A fitted model's guesses for real and hypothetical materials

| Formula | Space group | Case | Method | Remark | Result |
|---|---|---|---|---|---|
| Eu/diamond(100) stack | - | - | ML-r2SCAN | - | interfacial energy per unit area (γ_int) 3.05 J/m2 |
| tetragonal NbP(101)/tetragonal K2MgH4(001) | - | - | ML-r2SCAN+rVV10 | this method failed a lab check | interfacial work of separation 0.69 J/m2 |
| amorphous Bi53Sn42Ge5 oxide | - | - | ML-r2SCAN | a learned potential made the glass | dielectric constant κ (static) 20.5 |
| Ca4MnS5 | I-4 | - | ML-r2SCAN+rVV10, with HSE06's ε∞ | - | static relative permittivity 6.44 |
| rhombohedral CaGa2As2(10-14) with a cubic BeS(110) overlayer | - | - | ML-r2SCAN+rVV10 with HSE06 band edges | - | VBO (BeS − CaGa2As2) -3.43 eV |
| HgCdS2 | Pna21 | Sm on Cd's site | ML-r2SCAN+rVV10 with HSE06 band edges | further charges may be stable; 4f levels left out | ε(+1/0) − E_v 1.31 eV |
| Sn2NiO5(011) surface | P21/m | - | ML-r2SCAN+U+rVV10 | - | valence band maximum below the vacuum level 6.78 eV |
| In2MgLa2(211) surface | P4/mbm | - | ML-r2SCAN | - | work function Φ 3.36 eV |
| rhombohedral NaLuS2(0001) with a hexagonal ZrB2(11-20) overlayer | - | - | ML-r2SCAN+rVV10 with HSE06 band edges | this method failed a lab check | n-type Schottky barrier 1.57 eV |
| 1T′-CrTe2 (bilayer) | - | - | ML-r2SCAN+rVV10 | this method failed a lab check | work of adhesion 0.509 J/m2 |
| Np6KO18(101) surface | P1 | - | ML-RPBE | - | *OH adsorption energy ΔE from RPBE 1.10 eV |
| Al4NiBeO8 | P63mc | - | ML-HSE06 | - | electronic part of the relative permittivity (ε_el) 3.16 |